# Surrogate-model predictions for real and hypothetical materials

crystal & symmetry & system & functional & remark & trap level E$_t$ − E$_v$ (+/0) [eV] \\
\hline
RbTlMo2O8 & P-3m1 & Rb vacancy & ML-r2SCAN with HSE06 band edges & further charges may be stable & 0.7 \\
monoclinic La$_9$Ag$_2$H$_{12}$C$_3$N$_2$O$_4$ & P2$_1$/c & Si at the H position (Si$_\text{H}$) & ML-HSE06 & further charges may be stable & 1.0 \\
trigonal potassium hexafluorogermanate & - & Sn at the F position (Sn$_\text{F}$) & ML-HSE06 & further charges may be stable & 5.0 \\
Cs2LiAl3F12 & R-3m & S on F's site & ML-HSE06 & further charges may be stable & 3.6 \\
tetragonal Ga$_2$MgSiN$_4$ & I$\bar{4}$2m & P at the Si position (P$_\text{Si}$) & ML-r2SCAN with HSE06 band edges & further charges may be stable & 4.2 \\
Cu2O & Pn-3m & Zn on Cu's site & ML-DD-RSH-CAM & further charges may be stable & 1.7 \\
monoclinic Sm$_2$GaSb$_3$ & Cc & Sb antisite on the Ga site (Sb$_\text{Ga}$) & ML-DD-RSH-CAM & further charges may be stable; 4f levels left out & 0.3 \\
orthorhombic Bi$_2$ScRb$_3$ & Ibam & Bi vacancy (V$_\text{Bi}$) & ML-HSE06 & further charges may be stable & 0.9 \\
MgZn3O4 & Cm & F on O's site & ML-r2SCAN with HSE06 band edges & further charges may be stable & 3.0 \\
cubic IrSbSe & P2$_1$3 & Br at the Se position (Br$_\text{Se}$) & ML-DD-RSH-CAM & further charges may be stable & 1.7 \\
rhombohedral ScY$_3$O$_6$ & R$\bar{3}$ & Cl at the O position (Cl$_\text{O}$) & ML-r2SCAN with HSE06 band edges & further charges may be stable & 5.2 \\
rhombohedral RhAgO$_2$ & R$\bar{3}$m & Ag antisite on the Rh site (Ag$_\text{Rh}$) & ML-r2SCAN with HSE06 band edges & further charges may be stable & 0.6 \\
monoclinic BaP$_3$ & C2/m & Se at the P position (Se$_\text{P}$) & ML-r2SCAN+rVV10 with HSE06 band edges & further charges may be stable & 0.9 \\
triclinic silver aluminum telluride (AgAlTe$_2$) & P1 & Ag antisite on the Te site (Ag$_\text{Te}$) & ML-r2SCAN+rVV10 with HSE06 band edges & further charges may be stable & 0.8 \\
RbDyS2 & R-3m & Zr on Dy's site & ML-r2SCAN+rVV10 with HSE06 band edges & further charges may be stable; 4f levels left out & 2.6 \\
tetragonal strontium tungstate (SrWO$_4$) & I4$_1$/a & Nb at the W position (Nb$_\text{W}$) & ML-DD-RSH-CAM & further charges may be stable & 2.3 \\